# Predictions of a model fitted to DFT

Within ML-r²SCAN+U, NiMn(PO4)2 [P2_1/m] (remark: without LO-TO splitting) is found to have a highest-frequency Γ mode without LO–TO splitting of 1184 cm⁻¹.